# Properties predicted by machine learning

With ML-r2SCAN, we obtain for TaRu6Ga5 [Immm] a total solar absorptance of an opaque surface of 48 %.

With ML-r2SCAN, we obtain for Sr3Y5Zn8Ge4Rh [Pmmm] a total solar absorptance of an opaque surface of 47 %.

Calculations on ScTa3Rh4 [Pmmm] with ML-r2SCAN yield a total solar absorptance of an opaque surface of 39 %.

Calculations on MnCu3 [Pm-3m] with ML-r2SCAN yield a total solar absorptance of an opaque surface of 34 %.

Calculations on SrPdZn [P6_3/mmc] with ML-r2SCAN yield a total solar absorptance of an opaque surface of 37 %.

With ML-r2SCAN, we obtain for Zr2In3Ge3 [Pmmm] a total solar absorptance of an opaque surface of 31 %.

With ML-r2SCAN+rVV10, we obtain for BaMgC [Cm] a total solar absorptance of an opaque surface of 52 %.

Calculations on LaSrInBi3 [P2_1/m] with ML-r2SCAN+rVV10 yield a total solar absorptance of an opaque surface of 54 %.

With ML-r2SCAN, we obtain for Hf5VN5 [C2/m] a total solar absorptance of an opaque surface of 44 %.

With ML-r2SCAN, we obtain for Sc2PdSi2 [C2/m] a total solar absorptance of an opaque surface of 49 %.

With ML-r2SCAN, we obtain for Zr5C4 [R-3m] a total solar absorptance of an opaque surface of 52 %.

Calculations on ZnIn2Pt6Rh3 [P4/mmm] with ML-r2SCAN yield a total solar absorptance of an opaque surface of 32 %.

Calculations on Sr2Mg5Ga2Cu9Si4 [Pmm2] with ML-r2SCAN yield a total solar absorptance of an opaque surface of 41 %.

Calculations on ZrNiSnAl2 [P4/nmm] with ML-r2SCAN yield a total solar absorptance of an opaque surface of 46 %.

With ML-r2SCAN, we obtain for Ba2Pd3AuZn4 [P-4m2] a total solar absorptance of an opaque surface of 36 %.

Calculations on RhPdZnSn [Pmmm] with ML-r2SCAN yield a total solar absorptance of an opaque surface of 41 %.

Calculations on LaSi2Pt2 [I4/mmm] with ML-r2SCAN yield a total solar absorptance of an opaque surface of 43 %.

With ML-r2SCAN, we obtain for Ga5GeS4 [I4/m] a total solar absorptance of an opaque surface of 48 %.

With ML-r2SCAN, we obtain for Y2Zn9In6Sn21Ir6 [R3m] a total solar absorptance of an opaque surface of 39 %.

With ML-r2SCAN, we obtain for Rh4GeBi [Cc] a total solar absorptance of an opaque surface of 38 %.

Calculations on BaIr2Si2 [P2] with ML-r2SCAN yield a total solar absorptance of an opaque surface of 54 %.

With ML-r2SCAN, we obtain for Sc4Ni2In5 [P2/m] a total solar absorptance of an opaque surface of 39 %.

Calculations on Ir3Co5 [P4/mmm] with ML-r2SCAN yield a total solar absorptance of an opaque surface of 28 %.

Calculations on NbIr3 [Pm-3m] with ML-r2SCAN yield a total solar absorptance of an opaque surface of 38 %.